ML-r2SCAN+rVV10 gives Ag2ZnSnS4(001)/RbBr(100) (remark: this method failed a lab check) an interfacial work of separation of 0.38 J m⁻².
ML-r2SCAN with HSE06 band edges predicts that a P(i) center in ordered InAs0.25P0.75 [P-43m, No. 215] (remark: further charges may be stable) has a transition level ε(+1/0) measured from the VBM of 0.84 eV.
ML-r2SCAN+rVV10 with HSE06 band edges gives WC(10-10) deposited on Ta3N5(110) (remark: this method failed a lab check) a Schottky barrier to the conduction band of 0.44 eV.
an ML model of a dielectric-dependent hybrid + SOC predicts that the junction between β-Al1.25In0.25Ga0.5O3 and β-Al0.25In0.5Ga1.25O3, pseudomorphic on β-Sc2O3(010) (remark: this method failed a lab check) has a valence-band edge of β-Al1.25In0.25Ga0.5O3 above that of β-Al0.25In0.5Ga1.25O3 of -0.32 eV.
ML-r2SCAN with HSE06 band edges gives a C(P) center in gallium phosphide GaP [F-43m, No. 216] (at the chemical potential limit most favorable to the defect) (remark: further charges may be stable) a defect formation energy at mid-gap of 1.18 eV.
ML-r2SCAN, quasi-harmonic to first order gives Zn2Fe3Ni3 [Immm] an αV/3 at 300 K (r2SCAN) of 12.7 ×10⁻⁶ K⁻¹.
ML-r²SCAN predicts that the (110) surface of thallium silver cadmium telluride TlAgCd2Te4 [I-42m, No. 121] has a surface formation energy of 0.26 J m⁻².
an ML model of a learned potential gives a-Si0.64Al0.3Sc0.06O1.007N0.542 a dens. of 2.78 g/cm³.
ML-r2SCAN with HSE06 band edges gives CaAu5 on top of GaN(0001) (remark: this method failed a lab check) a Schottky barrier to the conduction band of 1.06 eV.
ML-HSE gives the (10-12) surface of nickel manganese selenide NiMnSe2 [P-3m1, No. 164] (from the bulk band edges) an ionization potential (IP) of 5.39 eV.
ML-r2SCAN+rVV10 with HSE06 band edges predicts that an In(001) contact to 1L ZrNCl (remark: this method failed a lab check) has a Schottky barrier to the conduction band of 0.18 eV.
ML-r²SCAN predicts that the strontium tungsten boride SrWB4 [Pbam, No. 55] has a mean linear CTE at 300 K of 5.8 ×10⁻⁶ K⁻¹.
ML-r²SCAN predicts that CrGaNi3Sb4As [Amm2] has a ħω_p of 3.08 eV.
ML-r2SCAN+rVV10 predicts that a-Fe28Se37Te35 (remark: a learned potential made the glass) has a dens. of 5.32 g/cm³.
ML-r2SCAN+rVV10 predicts that monolayer BiOBr on TiC(100) has an unrelaxed work of separation W_sep of 0.33 J m⁻².
ML-r2SCAN+rVV10 gives amorphous Ge18In19As29Te34 (remark: a learned potential made the glass) a Young's modulus of 31.7 GPa.
ML-r2SCAN+rVV10 predicts that the rubidium ruthenium chloride Rb3Ru2Cl9 [P63/mmc, No. 194] has a mh* of 6.9 m_e.
ML-r2SCAN+U gives the scandium neptunium molybdenum oxide ScNpMoO6 [P42nm, No. 102] an estimated band gap of 0.96 eV.
ML-HSE predicts that TiYLaN2O2 [P-1, No. 2] has an ε_inf of 5.66.
ML-r2SCAN+U predicts that the (101) MoV2H2S2O8 surface [Cm, No. 8] (from the bulk band edges) has an ionization potential (IP) of 5.07 eV.
ML-r²SCAN predicts that intermetallic Ca2AgMg4In3 [P-4m2, No. 115] has a shear modulus of elasticity of 16.2 GPa.
ML-r²SCAN predicts that a HfSi/amorphous ZrO2 gate stack, with 7 interfacial O atoms per nm² (remark: a learned potential made the glass; this method failed a lab check) has an eWF of 3.74 eV.
ML-r2SCAN+rVV10 with HSE06 band edges gives the BaZnO2(01-12)/TaON(111) heterojunction a valence-band edge of BaZnO2 above that of TaON of -0.38 eV.
ML-r²SCAN predicts that TaSi2 on top of AlP(110) has an interfacial energy of 1.75 J m⁻².